Surrogate-model predictions.

| compound | method | remark | effective work function [eV] |
|---|---|---|---|
| a-HfO₂ with a crystalline Mo₃Nb overlayer, with 7 O/nm² at the interface | ML-r2SCAN | a learned potential made the glass; this method failed a lab check | 4.31 |
| crystalline Ta3HfN4 on amorphous HfO2 with 4.5 O/nm² between them | ML-r2SCAN | a learned potential made the glass; this method failed a lab check | 4.46 |